To the reader: each result here is what a machine-learned model estimates the named functional would give, not a calculation or measurement. Some random noise has been added.

Entry for the Al(111)/Hf-terminated HfB2(0001) junction incorporating B at a dose of 6.7e14 cm^-2 (remark: this method has passed no lab check, and failed one on pairs that react): surrogate r²SCAN+rVV10 impurity-modified work of separation = 3.7 J/m².
With surrogate r²SCAN+rVV10, the interfacial work of separation (both surfaces relaxed, impurity retained by the one that binds it more strongly) for Mo(110) on LaAlO3(10-10) with B impurities at 3.6e14 cm⁻² between them (remark: this method failed a lab check: a work of adhesion's change between two substrates) is 1.4 J/m².
Surrogate r²SCAN relaxed interfacial work of separation for the interface between CoAl(110) and LiAlO2(100) containing 7.3 atoms/nm² of H (remark: not checked against measurements): about 0.3 J/m².
For In(101) on tetragonal zirconia-structured ZrO2(001) with Cl at an areal density of 4.8 nm^-2 trapped beneath the film (remark: this method failed a lab check: a work of adhesion's change between two substrates), surrogate r²SCAN+rVV10 gives the interfacial work of separation as about 0.6 J/m².
The surrogate r²SCAN+rVV10 functional places the relaxed separation work (lower of the values for leaving the impurity on the film or on the substrate) for TiN(001) on Mo-terminated Mo3Si(110) with 8.9e14 atoms/cm² of F trapped beneath the film (remark: this method has passed no lab check, and failed one on pairs that react) at 1.4 J/m².
